Machine-learning estimates, not calculations

Compound	Method	Remark	Interface separation energy [J/m²]
HoHg(110) on a NaCl(100) substrate	estimated r²SCAN+rVV10	this method failed a lab check: work of separation	0.4
Pm-3m TmAu(110) on P3221 SiO2(10-10)	estimated r²SCAN+rVV10	this method failed a lab check: work of separation	3.1
RbLuS2(0001) on a Na2S(111) substrate	estimated r²SCAN+rVV10	-	0.5
Ti5Si3(10-11) on a ZrB12(110) substrate	estimated r²SCAN+rVV10	-	4.7